Estimates for ideal, clean interfaces

Formula; Method; Remark; Work of separation (WoS) [J m-2]
CsCl-type PrHg (100)/cubic LaS (100) stack; ML-estimated r²SCAN+rVV10; -; 1.24
cubic CoSi (100)/orthorhombic PbCl₂ (100) stack; ML-estimated r²SCAN+rVV10; this method failed a lab check: work of separation; 0.86